Machine-learning estimates, not calculations

| formula | functional | remark | W_sep [J/m2] |
|---|---|---|---|
| orthorhombic FeAl3Si2 (001)/tetragonal NbGa3 (001) | ML-estimated r²SCAN+rVV10 | - | 3.03 |
| orthorhombic Nb2C (011)/cubic Fe (100) | ML-estimated r²SCAN+rVV10 | - | 3.56 |
| P-6m2 ZrTe(10-11) on Fm-3m Li2Se(111) | ML-estimated r²SCAN+rVV10 | this method failed a lab check: work of separation | 0.68 |
| trigonal AlAsO4 (10-12)/cubic CaO (100) | ML-estimated r²SCAN+rVV10 | - | 1.58 |
| cubic ThN (110)/cubic Bi4Si3O12 (110) | ML-estimated r²SCAN+rVV10 | this method failed a lab check: work of separation | 3.36 |
| Sc (0001)/NiSi (011) (MnP structure) interface | ML-estimated r²SCAN+rVV10 | this method has passed no lab check, and failed one on pairs that react | 4.03 |
| orthorhombic CuTe (001)/orthorhombic TiB (001) | ML-estimated r²SCAN+rVV10 | - | 1.5 |
| hexagonal TiB2 (0001)/cubic ZrO2 (111) | ML-estimated r²SCAN+rVV10 | this method failed a lab check: work of separation | 2.71 |
| orthorhombic BaCl2 (001)/rhombohedral ZnPtF6 (01-12) | ML-estimated r²SCAN+rVV10 | - | 0.41 |
| Ti (0001)/Si-terminated V3Si (111) (A15 structure) interface | ML-estimated r²SCAN+rVV10 | this method has passed no lab check, and failed one on pairs that react | 4.35 |
| P6/mmm NbB2(10-11) on P63/mmc WSe2(0001) | ML-estimated r²SCAN+rVV10 | this method failed a lab check: work of separation | 0.6 |
| Ni (111)/Ta2C (01−11) (anti-CdI2 structure) interface | ML-estimated r²SCAN+rVV10 | this method has passed no lab check, and failed one on pairs that react | 4.27 |
| cubic LaRh2 (100)/hexagonal Hf (0001) | ML-estimated r²SCAN+rVV10 | - | 4.14 |
| cubic Ir (100)/hexagonal Hf5Si3 (0001) | ML-estimated r²SCAN+rVV10 | - | 5.43 |
| hexagonal V2AlC (0001)/hexagonal WC (11-20) | ML-estimated r²SCAN+rVV10 | - | 6.1 |
| tetragonal CoF2 (101)/hexagonal LiO (0001) | ML-estimated r²SCAN+rVV10 | - | 0.78 |
| cubic MnS (100)/orthorhombic Li2PdO2 (001) | ML-estimated r²SCAN+rVV10 | - | 1.01 |
| cubic Al (100)/tetragonal MgSiAs2 (101) | ML-estimated r²SCAN+rVV10 | this method failed a lab check: work of separation | 1.04 |
| P-6m2 WN(10-10) on Pm-3m LuMg(100) | ML-estimated r²SCAN+rVV10 | - | 3.46 |
| cubic Co2MnGe (100)/cubic ScPd3 (100) | ML-estimated r²SCAN+rVV10 | - | 4.55 |
| hexagonal NbGe2 (10-10)/rhombohedral KErS2 (10-14) | ML-estimated r²SCAN+rVV10 | this method failed a lab check: work of separation | 1.06 |
| cubic Fe (110)/cubic ZrW2 (111) | ML-estimated r²SCAN+rVV10 | - | 5.41 |
| hexagonal Ti2AlC (0001)/hexagonal Na3Sb (10-10) | ML-estimated r²SCAN+rVV10 | this method failed a lab check: work of separation | 1.3 |
| cubic ZnGa2O4 (110)/orthorhombic CrSBr (001) | ML-estimated r²SCAN+rVV10 | - | 0.34 |
| orthorhombic PtGe2 (110)/orthorhombic FeAl3Si2 (001) | ML-estimated r²SCAN+rVV10 | - | 2.4 |
| cubic Cu3Au (111)/rhombohedral SmSI (0001) | ML-estimated r²SCAN+rVV10 | this method failed a lab check: work of separation | 0.45 |
| orthorhombic WP2 (010)/trigonal La2O3 (0001) | ML-estimated r²SCAN+rVV10 | this method failed a lab check: work of separation | 0.76 |
| P4/mmm FePt(101) on Fm-3m Al(111) | ML-estimated r²SCAN+rVV10 | - | 3.68 |
| tetragonal SrNb4O6 (001)/cubic V (110) | ML-estimated r²SCAN+rVV10 | - | 2.2 |
| P63mc ZnO(10-10) on Pnma NaMgF3(010) | ML-estimated r²SCAN+rVV10 | - | 0.97 |
| cubic NaCl (110)/orthorhombic LaFeO3 (100) | ML-estimated r²SCAN+rVV10 | - | 0.97 |
| Pmmn RuB2(100) on P-3m1 PdTe2(0001) | ML-estimated r²SCAN+rVV10 | - | 1.55 |